Learned estimates of DFT results for materials that may not exist:

Calculations on AlAs/AlP0.25As0.75, pseudomorphic on InP(001) with ML-HSE06 + spin-orbit coupling (remark: this method failed a lab check) yield a CBO (second layer − the first layer) of -0.1 eV. Calculations on orthorhombic cesium tetragermanate in P212121, orthorhombic (at T = 300 K) with ML-r²SCAN yield a κL (isotopically pure) of 1.0 W/(m K). Calculations on tetragonal Sc5Ni2Sn in I4/mcm, tetragonal with ML-r²SCAN yield a ΔEf of -0.5 eV per atom. Calculations on tetragonal Nd2Ti14N8O7 in P4/mmm, tetragonal with ML-r²SCAN yield an ωp of 3.4 eV. Calculations on a neutral Be vacancy defect (VBe) in tetragonal MgPt5Be4 in P4/mmm, tetragonal (in the beryllium-rich limit) with ML-r²SCAN yield a defect formation energy of 1.2 eV. Calculations on tellurium silicon lanthanum oxide glass (Si/(Te+Si+La) = 0.23, La/(Te+Si+La) = 0.09) with ML-r²SCAN (remark: a learned potential made the glass) yield a static k value of 16. With ML-HSE06, we obtain for triclinic HVCl5 in P-1, triclinic a predicted bandgap energy of 2.5 eV. Calculations on a Li3Sb(110)/Lu2O3(110) heterostructure with ML-r2SCAN+rVV10 with HSE06 band edges yield a VBO (film − the substrate) of 3.8 eV. Calculations on a Lu(10-10)/BaSiN2(010) stack, fit 2 with ML-r2SCAN+rVV10 (remark: this method failed a lab check) yield a work of separation of 0.9 J/m². With ML-r2SCAN+rVV10 with HSE06 band edges, we obtain for monolayer SnO on Sb(01-12) (remark: this method failed a lab check) an n-SBH of 1.9 eV. With ML-r2SCAN+rVV10 with HSE06 band edges, we obtain for Mg incorporated on the Ga sublattice (MgGa) in chalcopyrite silver gallium telluride (remark: further charges may be stable) a (0/-) defect level above the top of the valence band of 0.0 eV. With ML-r2SCAN+rVV10, we obtain for orthorhombic Y2PtSe4 in P212121, orthorhombic an effective mass (holes) of 1.2 m₀. With ML-r2SCAN with HSE06 band edges, we obtain for a Si vacancy defect (VSi) in triclinic BaY2Si2O7Cl2 in P-1, triclinic (remark: further charges may be stable) a (+/0) defect level above the top of the valence band of 1.8 eV. With ML-r2SCAN with HSE06's shift, we obtain for amorphous Si67Al33 oxynitride with 21% N (remark: a learned potential made the glass; this method failed a lab check) a predicted optical band gap (Tauc) of 5.8 eV. Calculations on rhombohedral Ca12AgPt4Au in R3m, rhombohedral with ML-r²SCAN yield a compression modulus of 36 GPa. Calculations on orthorhombic Ir3Ga2Si in Cmmm, orthorhombic with ML-r²SCAN yield a shear elastic modulus of 62 GPa. Calculations on rhombohedral Cr2GeTe4 in R-3m, rhombohedral with ML-vdW-DF3-opt2 yield a predicted bandgap energy of 0.0 eV. Calculations on the orthorhombic CoPt2In2(102) surface in Pmmn, orthorhombic with an ML model of the study of adsorption in HSE06+D4 (starting from r2SCAN's structures) yield a HSE06+D4 adsorption energy of hydrogen of -0.6 eV. Calculations on the hexagonal LiCaP(11-20) surface in P-6m2, hexagonal with ML-r²SCAN yield an ionization potential (IP) of 3.6 eV. With ML-r2SCAN+rVV10, we obtain for a Pt(111)/BeS(110) stack (remark: this method failed a lab check) a work of separation of 1.4 J/m². Calculations on orthorhombic Li5YS4 in Pbam, orthorhombic with ML-HSE06 yield a predicted bandgap energy of 3.6 eV. Calculations on Bi2FeTiO6 in P21/c (at 300 K) with ML-r2SCAN+U yield a κL (isotopically pure) of 1.9 W/(m K). With ML-r2SCAN+rVV10, we obtain for the (001) surface of Nb3SeTe3 in P1 a γ_surf of 0.6 J/m². With ML-r²SCAN, we obtain for monoclinic Tm(SO4)(OH) in P21/c, monoclinic a κL (avg., isotopically pure, 300 K, r2SCAN-BTE) of 2.9 W/(m K). Calculations on monoclinic Zn2OS in P21, monoclinic with ML-HSE06 yield a predicted bandgap energy of 2.5 eV. Calculations on Pb on Te's site in CdTe in P63mc with an ML model of the study of a defect (r2SCAN+rVV10, against HSE06's band edges) (remark: further charges may be stable) yield a defect formation energy at mid-gap under the most favorable growth conditions of 2.1 eV. With an ML model of a dielectric-dependent hybrid + spin-orbit coupling, we obtain for β-In0.25Ga1.75O3/β-Al1.25In0.25Ga0.5O3 on β-Al0.5In0.25Ga1.25O3(−201) (remark: this method failed a lab check) a VBO (first layer − the second layer) of 0.3 eV. With ML-r²SCAN, we obtain for a-SiO2/a-HfO2 (oxide layer: 50% Lu + 50% Sc) (remark: a learned potential made the glass; this method failed a lab check; the HfO2 is largely crystalline) a threshold-voltage change (ΔVTH) of -0.19 V. With ML-r²SCAN, we obtain for Cr and Co on each other's sites in Nb3Cr3Fe4Co3Pd2 in Pm-3m (charge: 0) a formation energy of a close antisite pair of 0.0 eV. Calculations on Pb3OF5 in C2/m (at 300 K) with ML-r2SCAN+U yield a κL (isotopically pure) of 0.9 W/(m K). Calculations on Cd0.25Mg0.75S/Si0.15625Ge0.84375 on Si0.25Ge0.75(001) with ML-HSE06 + spin-orbit coupling (remark: this method failed a lab check) yield a CBO (second layer − the first layer) of 0.0 eV. Calculations on a MgRh contact to diamond(111) with ML-r²SCAN yield an interface energy of 3.4 J/m².